Surrogate-model predictions

With ML-predicted r2SCAN, we obtain for Zr in interstitial configuration carrying total charge +2 in SiC (4H) an activation energy for migration of 2.22 eV.
With ML-estimated HSE06, we obtain for the Li_In substitutional defect as a nearest neighbour of a single N atom replacing P in ZB InP (remark: shallow levels aren't counted) a E(-1/-2) − E_VBM of 0.39 eV.
Calculations on Si_i^+2 in HfO2 in P21/c (monoclinic) with ML-predicted r2SCAN yield a migration energy of 2.69 eV.
Calculations on diffusing P interstitials carrying total charge +3 in TiO2 (rutile) with ML-predicted r2SCAN yield a migration barrier of 1.25 eV.
With ML-HSE06, we obtain for Al on Zr's site next to Ba on Zr's site in monoclinic ZrO2 (remark: shallow levels aren't counted) a transition level above valence band (-1/-3) of 2.25 eV.
Calculations on Sc on Zr's site next to interstitial Cl in zircon, ZrSiO4 with surrogate HSE06 yield a reaction energy gain for Sc_Zr(0) + Cl_i(+2) → Sc_Zr–Cl_i(+2) of 0.96 eV.
With ML-estimated HSE06, we obtain for Al on Zn's site next to B on Zn's site in zinc-blende ZnS (remark: shallow levels aren't counted) a CBM-referenced depth of ε(+2/0) of 0.67 eV.
With estimated r2SCAN, we obtain for interstitial Pd diffusion in BN in P63/mmc (hexagonal, charge +2) an energy barrier for diffusion (excluding formation) of 0.43 eV.